Estimated by a model fitted to DFT

| Formula | System | Theory | Binding energy (positive if they attract) (B_C(0) + Cd_C(+2) → B_C–Cd_C(+2)) [eV] |
|---|---|---|---|
| 3C-SiC | B_C substitutional defect directly beside a single Cd atom replacing C | ML-HSE06 | 1.3 |